{"formula": "LiBa₃Pu₂O₉", "sg": "Cm", "case": "Eu-for-Li substitution", "xc": "ML-r2SCAN with HSE06 band edges", "remark": "further charges may be stable", "(0/+) CTL above the VBM [eV]": 2.39}
{"formula": "ordered Ga₀.₂In₀.₈Sb", "sg": "Imm2", "case": "In_Ga + Ga_In antisite pair, charge: 0", "xc": "ML-r2SCAN+rVV10", "E_f (close antisite pair) [eV]": -0.08}
{"formula": "Pd₃Sn₂S₂", "sg": "R-3m", "case": "neutral Pd vacancy, Pd-rich", "xc": "ML-r2SCAN meta-GGA", "defect formation enthalpy ΔH_f [eV]": 1.05}
{"formula": "La(001) on TiSi(210) (FeB structure)", "xc": "ML-r2SCAN+rVV10", "remark": "this method failed a lab check", "work of separation W_sep [J m⁻²]": 2.31}
{"formula": "AgLaOS(001) contacted by Ti₂O(10-10)", "xc": "ML-r2SCAN+rVV10 with HSE06 band edges", "remark": "this method failed a lab check", "barrier height Φ_Bn [eV]": 0.34}
{"formula": "RbNa₂Ge₁₇", "sg": "Fd-3m", "xc": "ML-r2SCAN meta-GGA", "estimated E_gap [eV]": 0.00}
{"formula": "Fm-3m Co2FeGa(111) on P63mc CdS(10-10)", "xc": "ML-r2SCAN+rVV10 with HSE06 band edges", "remark": "this method failed a lab check", "barrier height Φ_Bn [eV]": 0.24}
{"formula": "monolayer WSe₂ contacted by Zn(0001)", "xc": "ML-r2SCAN+rVV10", "unrelaxed work of adhesion [J m⁻²]": 0.43}
{"formula": "Hf₃Ga₂Sn", "sg": "P4/mmm", "xc": "ML-r2SCAN meta-GGA", "plasma energy ħω_p [eV]": 5.03}
{"formula": "monolayer Sb₂Te₃ contacted by Zn(0001)", "xc": "ML-r2SCAN+rVV10", "unrelaxed work of adhesion [J m⁻²]": 0.49}
{"formula": "Ti4VC5", "sg": "I4/mmm", "xc": "ML-r2SCAN meta-GGA", "estimated E_gap [eV]": 0.00}
{"formula": "OsBeGe(010) slab", "sg": "Fdd2", "case": "from the bulk band edges", "xc": "ML-r2SCAN meta-GGA", "IP [eV]": 4.60}